ML-r²SCAN with HSE06's shift predicts that amorphous silicon zirconium hafnium oxide (Zr/(Si+Zr+Hf) = 0.15, Hf/(Si+Zr+Hf) = 0.13) (remark: a learned potential made the glass; this method failed a lab check) has an estimated optical band gap Eg from the Tauc plot of 5.96 eV.
ML-r²SCAN with HSE06's shift predicts that a-Y-Lu-Al-O-N (cation ratio Y:Lu:Al = 73:15:12, N/(N+O) = 0.5) (remark: a learned potential made the glass; this method failed a lab check) has an estimated optical band gap Eg from the Tauc plot of 3.09 eV.
ML-r²SCAN with HSE06's shift gives amorphous Al48As20Zn8Te24 (remark: a learned potential made the glass; this method failed a lab check) an estimated optical band gap Eg from the Tauc plot of 1.61 eV.
ML-r²SCAN with HSE06's shift gives a-Ti-O-N (N/(N+O) = 0.33) (remark: a learned potential made the glass; this method failed a lab check) an estimated optical band gap Eg from the Tauc plot of 3.04 eV.
ML-r²SCAN with HSE06's shift predicts that a-Si-Ta-Al-B-O-N (cation ratio Si:Ta:Al:B = 66:15:14:5, N/(N+O) = 0.3) (remark: a learned potential made the glass; this method failed a lab check) has an estimated optical band gap Eg from the Tauc plot of 4.12 eV.
ML-r²SCAN with HSE06's shift gives a-As–Se–S (6 at.% As, 90 at.% Se and 4 at.% S) (remark: a learned potential made the glass; this method failed a lab check) an estimated optical band gap Eg from the Tauc plot of 1.48 eV.
ML-r²SCAN with HSE06's shift gives amorphous P76Te24 (remark: a learned potential made the glass; this method failed a lab check) an estimated optical band gap Eg from the Tauc plot of 0.78 eV.
ML-r²SCAN with HSE06's shift gives a-HfYNbOx (Hf:Y:Nb = 58:39:3) (remark: a learned potential made the glass; this method failed a lab check) an estimated optical band gap Eg from the Tauc plot of 4.95 eV.
ML-r²SCAN with HSE06's shift gives a-Si-Na-O-N (cation ratio Si:Na = 63:37, N/(N+O) = 0.05) (remark: a learned potential made the glass; this method failed a lab check) an estimated optical band gap Eg from the Tauc plot of 5.64 eV.
ML-r²SCAN with HSE06's shift gives amorphous zirconium lanthanum oxide (La/(Zr+La) = 0.21) (remark: a learned potential made the glass; this method failed a lab check) an estimated optical band gap Eg from the Tauc plot of 5.17 eV.
ML-r²SCAN with HSE06's shift predicts that a-As–Sb–Te–Se (12 at.% As, 11 at.% Sb, 62 at.% Te and 15 at.% Se) (remark: a learned potential made the glass; this method failed a lab check) has an estimated optical band gap Eg from the Tauc plot of 0.63 eV.
ML-r²SCAN with HSE06's shift gives a-Sn–Te–S (51 at.% Sn, 33 at.% Te and 16 at.% S) (remark: a learned potential made the glass; this method failed a lab check) an estimated optical band gap Eg from the Tauc plot of 0.45 eV.
ML-r²SCAN with HSE06's shift gives amorphous Si53K29Ge18 oxide (remark: a learned potential made the glass; this method failed a lab check) an estimated optical band gap Eg from the Tauc plot of 5.40 eV.
ML-r²SCAN with HSE06's shift predicts that a-As–Te–Se (16 at.% As, 23 at.% Te and 61 at.% Se) (remark: a learned potential made the glass; this method failed a lab check) has an estimated optical band gap Eg from the Tauc plot of 1.03 eV.
ML-r²SCAN with HSE06's shift predicts that amorphous Zr62Al27Si11 oxide (remark: a learned potential made the glass; this method failed a lab check) has an estimated optical band gap Eg from the Tauc plot of 5.32 eV.
ML-r²SCAN with HSE06's shift predicts that a-AlSiGaGeOx (Al:Si:Ga:Ge = 64:13:13:10) (remark: a learned potential made the glass; this method failed a lab check) has an estimated optical band gap Eg from the Tauc plot of 4.85 eV.